A fitted model's guesses (not first-principles results)

Q: What does ML-r2SCAN+rVV10 with HSE06 band edges give for monazite-structured LaPO4 (010) with a Pt3Sn (111) overlayer?
A: The electron Schottky barrier is 4.23 eV.

Task: estimate the ML-r2SCAN+rVV10 with HSE06 band edges result for CuAu(101) on ZnWO4(010) (wolframite structure).
Answer: electron Schottky barrier 0.89 eV

Q: What does ML-r2SCAN+rVV10 with HSE06 band edges give for B-type pentoxide-structured Ta2O5 (111) with a Ni (001) overlayer?
A: The electron Schottky barrier is 1.11 eV.

Task: estimate the ML-r2SCAN+rVV10 with HSE06 band edges result for spinel-structured MgGa2O4 (001) with a Mo (110) overlayer.
Answer: electron Schottky barrier 1.12 eV